Estimates, from a fitted model

Columns: ML-estimated bandgap [electronvolts]; ML-estimated Young modulus [GPa]
RbGa3O5, 4.56 108
RbSmGeS4, 3.14 36.6
Ti0.023Cr2.002Se2.7S0.3, 0.77 90
K2In2SiSe6, 2.49 27.4
TbZnAs0.96P0.04O, 1.88 106
Li4SiO4, 7.67 139
HgHCl, 4.36 14.6
Ho10Sn4C3N6O20, 3.69 139
RbBi(PSe3)2, 1.67 25.7
Na2Hg(GeSe3)2, 2.19 28.1
Ga2SiAgSe6, 2.47 51
SrFeSbO5, 2.29 129
cesium tantalum selenide (Cs3Ta2Se11), 1.63 19.5
AlHCl2, 6.33 26.6
barium lanthanum copper oxide (BaLa2CuO5), 2.16 136
Pm-3m TlCdF2.94Cl0.06, 4.87 54
Cs4Br5.6Cl1.4, 3.05 12.1
Cs2AgBiBr4.6I1.4 (Fm-3m, cubic), 2.15 22.3
copper gallium chromium oxide (CuGa0.34Cr0.66O2), 2.92 155
Cu2PdO4, 1.02 110
Eu0.94Sr0.06CdSnS4, 2.22 50
PrB5N11Cl, 4.23 64
Tl0.68Ag0.3InTe0.4S1.6, 1.71 36.3
scandium aluminum fluoride (Sc0.25Al0.75F3), 10.18 153
calcium niobium oxide (CaNb4O11), 3.71 142
NaBi3S5, 0.92 48.4
B0.9Au0.1N, 3.39 187
KGd0.5Ho0.5S2O8, 6.69 62
Rb3TiFe3I9Br4, 1.87 15.4
sodium yttrium chloride (NaYCl4), 6.28 23.0
NdSe2, 1.00 93
AlBO4Zn, 6.20 264